Surrogate-model predictions

ML-estimated HSE06 gives indium replacing an aluminum atom paired with a carbon atom at an interstitial site in wurtzite AlN (remark: shallow levels aren't counted) a +4/+2 charge-state transition energy above the VBM of 0.61 eV. ML-HSE gives an interstitial vanadium atom neighboring Se substituting for C in 3C-SiC in F$\bar{4}$3m (remark: shallow levels aren't counted) a transition level above valence band (+4/+3) of 0.49 eV. ML-estimated HSE06 predicts that F on O's site next to Ta on Al's site in theta-Al2O3 in C2/m (remark: shallow levels aren't counted) has a E(0/-1) − E_VBM of 5.42 eV. ML-estimated HSE06 predicts that Mo on Hf's site next to interstitial O in o-HfO2 in Pca21 (remark: shallow levels aren't counted) has a ε(+2/0) referenced to the valence band edge of 1.8 eV. surrogate HSE06 predicts that Se at a site normally held by O directly beside the Cl interstitial in hexagonal La2O3 in P-3m1 (remark: shallow levels aren't counted) has a ε(+1/-1) − E_V of 2.71 eV. ML-HSE06 gives the Be_i-Be_i complex in wurtzite GaN in P63mc (remark: shallow levels aren't counted) a +2/+1 level, VBM-referenced of 3.04 eV.